Machine-learning estimates, not calculations

Crystal  Symmetry  Case  Theory  Eb (neutral pair from neutral constituents, positive means attraction) [eV]
cubic diamond (C)  -  aluminum on a lattice site next to an interstitial cobalt atom  ML-HSE  4.65
wurtzite BeO  P63mc  S on O's site next to interstitial Na  ML-predicted HSE  0.65